These calculated values have been blurred a little, so none is exact

With approximate HSE06, we obtain for the Sn_Hf-Ca_Hf complex in monoclinic hafnium oxide a binding energy (Fermi energy at mid-gap, positive means attraction) of 0.35 eV. Calculations on the Sc_Hf-La_Hf complex in ordered Hf0.5Zr0.5O2 (space group Pc, no. 7) (ordered alloy structure) with approximate HSE06 (remark: the host may rearrange around La_Hf–Sc_Hf(0)) yield a binding energy (neutral pair from neutral constituents, positive means attraction) of 0.87 eV. With approximate HSE06, we obtain for the O_i-v_Si complex in 4H-silicon carbide (remark: v_Si–O_i can rearrange into a lower defect; v_Si can rearrange into a lower defect) a binding energy (Fermi energy at the valence band edge, positive means attraction) of 3.68 eV. With approximate HSE06, we obtain for Bi on Ge's site next to P on Ge's site in diamond-cubic Ge (space group Fd-3m) a binding energy ((Bi_Ge-P_Ge)^+2 formed from Bi_Ge^+1 + P_Ge^+1, positive means attraction) of -0.45 eV.